Predictions of a model fitted to DFT for possibly hypothetical materials (not first-principles results)

We ran ML-r²SCAN+rVV10 on tungsten disulfide (0001) on top of lead sulfide (100) (remark: this method failed a lab check) and found that its ideal work of separation (W_sep) is 0.37 J m-2.
We ran ML-r²SCAN+rVV10 on copper germanide (100) on top of nickel monoaluminide (110) (remark: this method failed a lab check) and found that its ideal work of separation (W_sep) is 2.77 J m-2.
We ran ML-r²SCAN+rVV10 on Fm-3m TiC(100) on I4/mcm Hf2Ge(001), fit 2 (remark: this method failed a lab check) and found that its ideal work of separation (W_sep) is 3.77 J m-2.
When hafnium diboride (10-11) on top of Ag2GeS3 (100) is calculated with ML-r²SCAN+rVV10 (remark: this method failed a lab check), the ideal work of separation (W_sep) is 1.50 J m-2.
We ran ML-r²SCAN+rVV10 on aluminum arsenide (110) on top of Sr2GeSe4 (010), coincidence cell 3 (remark: this method failed a lab check) and found that its ideal work of separation (W_sep) is 0.61 J m-2.
We ran ML-r²SCAN+rVV10 on niobium (110) on top of hexagonal cadmium sulfide (11-20) (remark: this method failed a lab check) and found that its ideal work of separation (W_sep) is 2.28 J m-2.
When gadolinium tantalate (11-1) on top of calcium cyanamide (01-12) is calculated with ML-r²SCAN+rVV10 (remark: this method failed a lab check), the ideal work of separation (W_sep) is 1.05 J m-2.
When Ca3Ti2O7 (100) on top of barium stannate (100) is calculated with ML-r²SCAN+rVV10 (remark: this method failed a lab check), the ideal work of separation (W_sep) is 2.83 J m-2.
When Pt5Se4 (001) on top of ceria (111) is calculated with ML-r²SCAN+rVV10 (remark: this method failed a lab check), the ideal work of separation (W_sep) is 0.69 J m-2.
When magnesium heptaboride (011) on top of rhombohedral gallium oxide (01-12), coincidence cell 2 is calculated with ML-r²SCAN+rVV10 (remark: this method failed a lab check), the ideal work of separation (W_sep) is 2.23 J m-2.
When I-42d CuInS2(110) on R-3m MgCN2(01-12) is calculated with ML-r²SCAN+rVV10 (remark: this method failed a lab check), the ideal work of separation (W_sep) is 0.55 J m-2.
We ran ML-r²SCAN+rVV10 on c-BN (100) on top of calcium sulfide (100) (remark: this method failed a lab check) and found that its ideal work of separation (W_sep) is 0.88 J m-2.
We ran ML-r²SCAN+rVV10 on lithium zinc nitride (110) on top of cubic phosphorus (110) (remark: this method failed a lab check) and found that its ideal work of separation (W_sep) is 1.53 J m-2.
We ran ML-r²SCAN+rVV10 on P42/mnm CrO2(100) on F-43m GaAs(111)A, fit 3 (remark: this method failed a lab check) and found that its ideal work of separation (W_sep) is 1.58 J m-2.
We ran ML-r²SCAN+rVV10 on ditantalum boride (101) on top of manganese telluride (10-10) (remark: this method failed a lab check) and found that its ideal work of separation (W_sep) is 2.03 J m-2.
We ran ML-r²SCAN+rVV10 on BaMoO3 (100) on top of AlInN2 (010) [wurtzite (10-10)] (remark: this method failed a lab check) and found that its ideal work of separation (W_sep) is 2.01 J m-2.
When Co2FeAl (111) on top of BaMg2As2 (0001) is calculated with ML-r²SCAN+rVV10 (remark: this method failed a lab check), the ideal work of separation (W_sep) is 2.27 J m-2.
We ran ML-r²SCAN+rVV10 on lead telluride (110) on top of niobium gallium carbide (0001) (remark: this method failed a lab check) and found that its ideal work of separation (W_sep) is 2.60 J m-2.
When F-43m ZnSe(111)A on P-3m1 MgBr2(0001) is calculated with ML-r²SCAN+rVV10 (remark: this method failed a lab check), the ideal work of separation (W_sep) is 0.26 J m-2.
We ran ML-r²SCAN+rVV10 on P42/mnm IrO2(110) on P-3m1 Ge2Sb2Te5(0001) (remark: this method failed a lab check) and found that its ideal work of separation (W_sep) is 1.01 J m-2.
We ran ML-r²SCAN+rVV10 on P-3m1 Ti2O(0001) on P6222 TaGe2(0001) (remark: this method failed a lab check) and found that its ideal work of separation (W_sep) is 4.62 J m-2.
When P6/mmm YGa2(10-11) on P21/c Pb2O3(10-1) is calculated with ML-r²SCAN+rVV10 (remark: this method failed a lab check), the ideal work of separation (W_sep) is 3.16 J m-2.
When PdCu3 (100) on top of chromium (100) is calculated with ML-r²SCAN+rVV10 (remark: this method failed a lab check), the ideal work of separation (W_sep) is 3.26 J m-2.
When magnesium germanide (111) on top of calcium sulfide (100) is calculated with ML-r²SCAN+rVV10 (remark: this method failed a lab check), the ideal work of separation (W_sep) is 0.66 J m-2.